Learned estimates of DFT results for materials that may not exist (not calculations):

With ML-r²SCAN, we obtain for tetragonal NiSr2SbN (P4/mmm) a plasma frequency ωp of 4.18 eV. Calculations on the trimolybdenum silicide (111) [Pm-3n]/germanium(111) [Fd-3m] contact with ML-r2SCAN+rVV10 with HSE06 band edges (remark: this method failed a lab check) yield an n-SBH of 0.55 eV. Calculations on Ir at the Zr position in tetragonal Bi2PdRuZr2 (I-42d) (in the growth that favours it most) with ML-r2SCAN with HSE06 band edges (remark: further charges may be stable) yield a formation energy with the Fermi level at midgap of 2.99 eV. With ML-r²SCAN, we obtain for BaCo2In2 (C2/m) a predicted electronic band gap of 0.00 eV. With ML-r2SCAN+rVV10, we obtain for the lead(110)/single-layer molybdenum ditelluride junction an ideal work of separation (unrelaxed) of 0.43 J m⁻². Calculations on the antimony(0001)/rhombohedral perovskite-type lanthanum aluminate (10−10) interface with ML-r2SCAN+rVV10 with HSE06 band edges yield an n-SBH of 2.23 eV. With an ML model of a learned potential, we obtain for a-Si0.83Ta0.15La0.02O1.08N0.66 a ρ of 3.62 g cm⁻³. Calculations on Mg20Ir8Pd5 (C2/m) with ML-r²SCAN yield a bulk modulus B of 98 GPa.